Estimated by a model fitted to DFT

Calculations on β-Co(110)/MgB2(10-11) with ML-predicted r2SCAN+rVV10 yield a work of separation (WoS) of 3.2 J/m2.
Calculations on F-43m TiNiSn(110) on Fddd Ag2SeO4(011) with ML-predicted r2SCAN+rVV10 yield a work of separation (WoS) of 2.6 J/m2.
Calculations on VTc(110)/BiNbO4(100) with ML-predicted r2SCAN+rVV10 (remark: this method failed a lab check: work of separation) yield a work of separation (WoS) of 2.4 J/m2.
Calculations on TiAl3(101)/tetragonal MoO2(101) with ML-predicted r2SCAN+rVV10 yield a work of separation (WoS) of 3.3 J/m2.
With ML-predicted r2SCAN+rVV10, we obtain for Pm-3m ScPd3(100) on P6/mmm SrPd5(0001) a work of separation (WoS) of 4.1 J/m2.
Calculations on Pm-3m ZrRu(100) on Cmcm HfSi2(001) with ML-predicted r2SCAN+rVV10 yield a work of separation (WoS) of 4.5 J/m2.
Calculations on ZrH2(101)/Ta3N5(001) with ML-predicted r2SCAN+rVV10 (remark: this method failed a lab check: work of separation) yield a work of separation (WoS) of 1.8 J/m2.
With ML-predicted r2SCAN+rVV10, we obtain for TaN(11-20) [P-62m]/ScPt3(100) a work of separation (WoS) of 3 J/m2.
With ML-predicted r2SCAN+rVV10, we obtain for PtS(110)/RuP2(001) a work of separation (WoS) of 2.5 J/m2.
With ML-predicted r2SCAN+rVV10, we obtain for TiAl3(101)/monoclinic MoTe2(001) a work of separation (WoS) of 1.1 J/m2.
Calculations on body-centered cubic W(110)/Pd3B(110) with ML-predicted r2SCAN+rVV10 yield a work of separation (WoS) of 4.3 J/m2.
Calculations on HfB2(10-11)/hexagonal Co(10-10) with ML-predicted r2SCAN+rVV10 yield a work of separation (WoS) of 3.8 J/m2.
With ML-predicted r2SCAN+rVV10, we obtain for Fm-3m VN(100) on P42/mnm SnO2(110) (remark: this method failed a lab check: work of separation) a work of separation (WoS) of 1.5 J/m2.
With ML-predicted r2SCAN+rVV10, we obtain for P-3m1 CaCd2P2(0001) on F-43m AlSb(111)A a work of separation (WoS) of 1.1 J/m2.
Calculations on ZrRh3(111)/Ba3V2O8(0001) with ML-predicted r2SCAN+rVV10 (remark: this method failed a lab check: work of separation) yield a work of separation (WoS) of 1.2 J/m2.
With ML-predicted r2SCAN+rVV10, we obtain for the MnP-structured NiGe(011)–Al(111) interface (remark: this method has passed no lab check, and failed one on pairs that react) an interfacial cleavage energy of 2 J/m2.